## monoclinic ZrW3S6(10-1) surface [Pm]
ML-r2SCAN results
r²SCAN ΔE_ads(H): 0.10 eV

## orthorhombic MgNb5Ru6(123) surface [Immm]
an ML model of the study of adsorption in HSE06 (starting from r2SCAN's structures) results
DFT-HSE06 adsorption energy of atomic oxygen: -2.04 eV